MgAu2ZnSc (P3m1) by ML-r2SCAN -> imaginary part of the interband dielectric function at 1 eV 20.3